Machine-learning estimates, not calculations

P6_3/mmc PtSb (10-11)/Fm-3m PbSe (100) stack by ML-predicted r2SCAN+rVV10 (remark: this method failed a lab check: work of separation) -> ideal work of separation (W_sep) 0.98 J/m^2
P6_3/mmc Sr (10-11)/Fm-3m Pt (111) stack by ML-predicted r2SCAN+rVV10 -> ideal work of separation (W_sep) 3.08 J/m^2
Fm-3m Al(110) on C2/m SrBi2O4(100) by ML-predicted r2SCAN+rVV10 (remark: this method failed a lab check: work of separation) -> ideal work of separation (W_sep) 0.61 J/m^2
Im-3m Na (110)/Pm-3m NiAl (110) stack by ML-predicted r2SCAN+rVV10 -> ideal work of separation (W_sep) 1.33 J/m^2